# Properties predicted by machine learning for materials that may not exist (not simulated directly)

According to ML-DFT (r2SCAN), BaPdGe [Imm2] has a plasma frequency ωp of 2.68 eV.

At the ML-DFT (r2SCAN) level, TaPd4In [C2/m] shows a plasma frequency ωp of 4.35 eV.

At the ML-DFT (r2SCAN) level, Ba6PtCuAg2 [P-3m1] shows a plasma frequency ωp of 2.30 eV.

At the ML-DFT (r2SCAN) level, La6InGe2 [Immm] shows a plasma frequency ωp of 1.39 eV.

At the ML-DFT (r2SCAN) level, Hf2TaZn [P4/mmm] shows a plasma frequency ωp of 4.79 eV.

According to ML-DFT (r2SCAN), VWRhIr [I-4m2] has a plasma frequency ωp of 6.67 eV.

According to ML-r2SCAN+rVV10, K2AuGa [P4/nmm] has a plasma frequency ωp of 2.60 eV.

At the ML-r2SCAN, from the Fermi surface level, InBeO2 [R-3m] shows a ⟨ωp⟩ of 5.09 eV.

At the ML-DFT (r2SCAN) level, CuInSn2 [R3m] shows a plasma frequency ωp of 7.59 eV.

At the ML-r2SCAN+rVV10 level, Ac18Y9Hf4Se44 [Pca21] shows a plasma frequency ωp of 1.08 eV.

According to ML-DFT (r2SCAN), Ca8Sc3In3Ir2Au12 [P21/m] has a plasma frequency ωp of 2.87 eV.

According to ML-DFT (r2SCAN), CrNi4Pt7 [P-1] has a plasma frequency ωp of 3.77 eV.

According to ML-DFT (r2SCAN), Ba2MgAl3Sn4 [C2/m] has a plasma frequency ωp of 3.97 eV.

According to ML-DFT (r2SCAN), FeRhP4 [Cmc21] has a plasma frequency ωp of 1.77 eV.

At the ML-DFT (r2SCAN) level, PdSi2 [Fm-3m] shows a Drude plasma frequency calculated with r2SCAN of 5.93 eV.

At the ML-DFT (r2SCAN) level, Sb4Ir6O19 [I23] shows a plasma frequency ωp of 0.70 eV.